Surrogate-model predictions

According to surrogate r²SCAN+rVV10, a cubic C(100)/cubic KNiF3(100) junction has a work of separation of 1.69 J/m².

According to surrogate r²SCAN+rVV10, a hexagonal TaB2(10-12)/tetragonal TaO2(110) junction has a work of separation of 2.07 J/m².

At the surrogate r²SCAN+rVV10 level, Fd-3m LiGa(100) on F-43m DyNiSb(100) (remark: this method failed a lab check: work of separation) shows a work of separation of 1.96 J/m².

According to surrogate r²SCAN+rVV10, Fm-3m Co(110) on I4/mmm TiGa3(001) has a work of separation of 4.22 J/m².

At the surrogate r²SCAN+rVV10 level, a hexagonal LiPd(10-11)/hexagonal Hf(10-10) junction shows a work of separation of 3.16 J/m².

At the surrogate r²SCAN+rVV10 level, an orthorhombic FeB(001)/cubic PaIr3(100) junction shows a work of separation of 4.74 J/m².

According to surrogate r²SCAN+rVV10, a cubic Ta(111)/tetragonal InPS4(100) junction (remark: this method failed a lab check: work of separation) has a work of separation of 3.26 J/m².

According to surrogate r²SCAN+rVV10, a monoclinic As2Te3(001)/rhombohedral GaGeTe(0001) junction has a work of separation of 0.25 J/m².

At the surrogate r²SCAN+rVV10 level, Pm-3m VIr3(111) on Pnma Sr2Si(100) (remark: this method failed a lab check: work of separation) shows a work of separation of 1.68 J/m².

At the surrogate r²SCAN+rVV10 level, a cubic Pd(111)/cubic Y2Ti2O7(110) junction (remark: this method failed a lab check: work of separation) shows a work of separation of 0.98 J/m².

At the surrogate r²SCAN+rVV10 level, a cubic YZn(111)/trigonal HfS2(0001) junction (remark: this method failed a lab check: work of separation) shows a work of separation of 1.74 J/m².

At the surrogate r²SCAN+rVV10 level, a cubic PtSn2(110)/rhombohedral BiAlO3(11-20) junction (remark: this method failed a lab check: work of separation) shows a work of separation of 0.9 J/m².